Crystal  Symmetry  Case  Theory  Remark  Result
amorphous As89Sr11 oxynitride with 27% N  -  -  an ML model of a learned potential  -  density 4.09 g/cm³
monoclinic Pb₂GeTe₂S₂(111̄) surface  #11  -  ML-r2SCAN+rVV10  -  surface energy 0.29 J m-2
palmierite-type Ba₃V₂O₈(011̄2) on a tetragonal ZrO₂(001) substrate  -  -  ML-r2SCAN+rVV10 with HSE06 band edges  -  valence-band edge of the film above that of the substrate 0.31 eV
W(110) on Ga2O3(01−12) (corundum structure)  -  -  ML-r2SCAN+rVV10 with HSE06 band edges  -  electron injection barrier 0.86 eV
cubic V₄Mn₂N  #227  Mn–V antisite pair, charge: 0  ML-r2SCAN  -  energy required to interchange two atoms on nearby lattice sites 0.70 eV
Al2GeTe  Pmc21  -  ML-r2SCAN+rVV10  -  predicted band-gap energy 1.10 eV
orthorhombic LaScGe₂  #62  -  ML-PBEsol  -  bulk modulus B 80 GPa
a-HfO₂-Sc₂O₃-Al₂O₃-Ta₂O₅ (molar ratio 73.4:11.4:11.4:3.8)  -  -  ML-r2SCAN+rVV10  a learned potential made the glass  formation energy relative to the pure elements -3.62 eV atom⁻¹
Al₀.₁₂₅Ga₀.₈₇₅As–Zn₀.₃₇₅Cd₀.₆₂₅Se₀.₆₂₅Te₀.₃₇₅ heterointerface on a (001) Hg₀.₂₅Mg₀.₇₅Se substrate  -  -  ML-HSE06+SOC  this method failed a lab check  conduction-band edge of the second layer above that of the first layer 0.05 eV
B2 TbMg(110)/Sr₂RuS₄(100) (Ama2)  -  -  ML-r2SCAN+rVV10 with HSE06 band edges  this method failed a lab check; 4f levels left out  electron injection barrier 0.21 eV
Ag2SnSeS2  Cmc21  (100) surface  ML-r2SCAN+rVV10  -  ionization potential (IP) 5.69 eV
triclinic NaCuHgHfO₄  #2  Ge_{Cu}  an ML model of the study of a defect (r2SCAN, against HSE06's band edges)  further charges may be stable  E_form (mid-gap Fermi level, growth conditions favoring the defect) 2.97 eV
a-HfO₂-Al₂O₃-Y₂O₃ (molar ratio 72.6:14.6:12.7)  -  -  ML-r2SCAN with HSE06's shift  a learned potential made the glass; this method failed a lab check  predicted optical band gap Eg from the Tauc plot 5.61 eV
orthorhombic MgAl₂O₄  #74  V_{O}, growth conditions most conducive to defect formation  ML-r2SCAN with HSE06 band edges  further charges may be stable  formation energy with the Fermi level at midgap 1.39 eV
tetragonal CsRb₂PdF₅  #127  -  ML-r2SCAN  -  high-frequency dielectric constant 2.37
triclinic CaBiF₆  #2  -  ML-r2SCAN  without LO-TO splitting  highest optical phonon frequency at Γ 504 cm-1